Estimated by a model fitted to DFT

Calculations on La(111) deposited on SiC(10$\bar{1}$0) (4H structure) with estimated r²SCAN+rVV10 (remark: this method failed its lab check) yield a work of separation of 3.33 J/m². With estimated r²SCAN+rVV10, we obtain for Sr$_2$SnS$_4$(010) on BaTiF$_6$(01$\bar{1}$2) a work of separation of 0.55 J/m². Calculations on cubic SrZrO$_3$(100) on AlAs(100) with estimated r²SCAN+rVV10 yield a work of separation of 1.88 J/m². Calculations on Fm-3m ScB12(100) on Pm-3m PrCd(110) with estimated r²SCAN+rVV10 yield a work of separation of 2.8 J/m². Calculations on Ag$_3$Sn(001) on TiO(001) with estimated r²SCAN+rVV10 yield a work of separation of 1.95 J/m². With estimated r²SCAN+rVV10, we obtain for NbTe$_4$(110) on Rh(111) a work of separation of 1.74 J/m². With estimated r²SCAN+rVV10, we obtain for Ca(111) deposited on ZnGa$_2$O$_4$(001) (spinel type) (remark: this method failed a lab check: a work of adhesion's change between two substrates) a work of separation of 1.9 J/m². Calculations on Cu$_2$SnTe$_3$(101) on hexagonal ZnS(10$\bar{1}$0) [4H polytype] with estimated r²SCAN+rVV10 (remark: this method failed a lab check: work of separation) yield a work of separation of 0.5 J/m². Calculations on P63/m Nb3Se4(11-20) on R-3 CrGeTe3(0001) with estimated r²SCAN+rVV10 (remark: this method failed a lab check: work of separation) yield a work of separation of 0.26 J/m². Calculations on Ag(111) deposited on Sn-terminated CaSnO$_3$(010) (orthorhombic perovskite type) with estimated r²SCAN+rVV10 (remark: this method failed a lab check: a work of adhesion's change between two substrates) yield a work of separation of 1.22 J/m². With estimated r²SCAN+rVV10, we obtain for Ce(111) deposited on VN(001) (rock salt type) (remark: this method has passed no lab check, and failed one on pairs that react) a work of separation of 2.65 J/m². With estimated r²SCAN+rVV10, we obtain for monoclinic MoO$_2$(010) on SiO$_2$(101) (P4$_1$2$_1$2) (remark: this method failed a lab check: work of separation) a work of separation of 2.42 J/m². Calculations on HoTl(100) on Sr$_3$Sn$_2$O$_7$(100) with estimated r²SCAN+rVV10 (remark: this method failed a lab check: work of separation) yield a work of separation of 1.7 J/m². Calculations on BaGeF$_6$(10$\bar{1}$0) on PrN(100) with estimated r²SCAN+rVV10 yield a work of separation of 0.68 J/m². Calculations on P63/mmc Be(0001) on Pm-3n V3Sb(111) with estimated r²SCAN+rVV10 yield a work of separation of 3.53 J/m². With estimated r²SCAN+rVV10, we obtain for ThIr$_5$(0001) on VP(10$\bar{1}$0) a work of separation of 4.19 J/m². Calculations on MgPd(110) on tetragonal HfO$_2$(100) with estimated r²SCAN+rVV10 (remark: this method failed a lab check: work of separation) yield a work of separation of 1.33 J/m². Calculations on Fm-3m KI(100) on P-62m CaAgAs(10-10) with estimated r²SCAN+rVV10 yield a work of separation of 0.52 J/m². With estimated r²SCAN+rVV10, we obtain for P42/mnm SnO2(100) on R-3m RbTmS2(10-11) a work of separation of 0.69 J/m². With estimated r²SCAN+rVV10, we obtain for Mo$_2$GaC(10$\bar{1}$0) on GaSb(110) (remark: this method failed a lab check: work of separation) a work of separation of 1.01 J/m². With estimated r²SCAN+rVV10, we obtain for Ta$_2$C(10$\bar{1}$0) on ErSb(100) a work of separation of 2.86 J/m². With estimated r²SCAN+rVV10, we obtain for Pnma BaCu2Se2(001) on I41/amd YPO4(110) a work of separation of 0.61 J/m². Calculations on BaAg$_2$(011) on Ca$_2$ZnN$_2$(001) with estimated r²SCAN+rVV10 (remark: this method failed a lab check: work of separation) yield a work of separation of 0.66 J/m². With estimated r²SCAN+rVV10, we obtain for SrHg(100) on BaHCl(001) (remark: this method failed a lab check: work of separation) a work of separation of 0.3 J/m². With estimated r²SCAN+rVV10, we obtain for Mo$_2$C(010) on CrB$_4$(001) a work of separation of 5.58 J/m². With estimated r²SCAN+rVV10, we obtain for Ti$_3$Al(0001) on NbSi$_2$(0001) a work of separation of 4.73 J/m². Calculations on Fm-3m Au(111) on F-43m InP(111)B with estimated r²SCAN+rVV10 (remark: this method failed a lab check: work of separation) yield a work of separation of 1.36 J/m². With estimated r²SCAN+rVV10, we obtain for R-3m YOF(0001) on C2/m MnPS3(001) a work of separation of 0.28 J/m². Calculations on NbSi$_2$(0001) on ZnF$_2$(101) with estimated r²SCAN+rVV10 (remark: this method failed a lab check: work of separation) yield a work of separation of 1.08 J/m². Calculations on NbRh$_3$(110) on Pd$_3$S(001) with estimated r²SCAN+rVV10 yield a work of separation of 3.84 J/m². Calculations on In(101) on LaSeF(0001) with estimated r²SCAN+rVV10 (remark: this method failed a lab check: work of separation) yield a work of separation of 0.55 J/m². Calculations on P63/mmc Pt2B(0001) on P63/mmc Na3Sb(10-10) with estimated r²SCAN+rVV10 (remark: this method failed a lab check: work of separation) yield a work of separation of 1.52 J/m².